- BaSnO3–KNbO3 heterointerface, strained to Ba0.5Ca0.5ZrO3 (001): an ML model of a dielectric-dependent hybrid + spin-orbit coupling (remark: this method failed a lab check) VBO (first layer − the second layer) -0.64 eV
- cesium scandium oxide (CsSc3O5) (space group No. 11): ML-DFT (r2SCAN) average electron effective mass 1.51 mₑ
- zirconium palladium gold telluride (Zr2Pd5AuTe2) (space group No. 127): ML-DFT (r2SCAN) plasma energy ħω_p 2.86 eV
- BaSr4V6In2Si2Ag12 (space group No. 65): ML-DFT (r2SCAN) enthalpy of formation -0.17 eV atom⁻¹
- CdSiN2 (space group No. 122), N_Si: ML-r2SCAN with HSE06 band edges (remark: further charges may be stable) (0/+1) charge transition level above the VBM 2.24 eV
- amorphous In0.66Si0.24Mg0.1O1.57: ML-r2SCAN+rVV10 (remark: a learned potential made the glass) Young modulus 99 GPa
- amorphous Sn0.66Mg0.3Zn0.04O1.66: ML-r2SCAN+rVV10 (remark: a learned potential made the glass) E_form -2.03 eV atom⁻¹
- amorphous Si57Al43 oxynitride with 20% N: ML-DFT (r2SCAN) (remark: a learned potential made the glass) E_form -2.56 eV atom⁻¹
- Zr2VN5O15 (space group No. 1): ML-DFT (r2SCAN) incompressibility 33.2 GPa
- KSbB2O6 (space group Pmn21), (010) surface: ML-DFT (r2SCAN) valence band maximum below the vacuum level 6.24 eV
- CdZnSc2 intermetallic (space group No. 14): ML-hybrid DFT (HSE06) estimated electronic band gap 0.00 eV
- amorphous P0.8Zn0.2O1.4 gate dielectric on InP: ML-r2SCAN with hybrid band edges (remark: a learned potential made the glass; this method failed a lab check) CBO (insulator − the semiconductor) 4.30 eV
- Nb2MoSb2AsTe4 (space group No. 121): ML-hybrid DFT (HSE06) estimated electronic band gap 0.85 eV
- La4N2Se2Te (space group No. 12), (001) face, from the bulk band edges: ML-DFT (r2SCAN) valence band maximum below the vacuum level 5.38 eV
- hafnium yttrium titanium silicide (HfY4TiSi4) (space group No. 6), (110) face: ML-DFT (r2SCAN) surface energy γ 1.47 J m⁻²
- B-terminated rhenium diboride-structured ReB2(0001) with a Co(0001) overlayer: ML-r2SCAN+rVV10 (remark: this method failed a lab check) separation work 3.65 J m⁻²
- calcium zinc oxide (CaZn4O5) (space group No. 187): ML-DFT (r2SCAN) r2SCAN high-frequency relative permittivity 4.22
- amorphous Al0.86Si0.09Zr0.05OxNy (N/(N+O) = 0.2): ML-r2SCAN+rVV10 (remark: a learned potential made the glass) Young modulus 169 GPa
- Sr2TiS8O28 (space group No. 14), Sr_i, in the growth environment that most promotes this defect: ML-r2SCAN with HSE06 band edges (remark: further charges may be stable) defect formation energy at mid-gap 1.32 eV
- KB12N12(N3) (space group No. 1), V_B: ML-hybrid DFT (HSE06) (remark: further charges may be stable) (−1/0) charge transition level above the VBM 1.84 eV
- amorphous Al66Si29La5 oxynitride with 37% N: an ML model of a learned potential mass density 3.18 g/cm³
- Sr4Ta2O9 (space group P-3c1): ML-hybrid DFT (HSE06) estimated electronic band gap 5.76 eV
- Hf3O3N2 (space group Cm), Nb on Hf's site: ML-r2SCAN with HSE06 band edges (remark: further charges may be stable) (−1/0) charge transition level above the VBM 3.47 eV
- Sc2PtHg2 intermetallic (space group No. 139), (112) face: ML-DFT (r2SCAN) electron work function 3.70 eV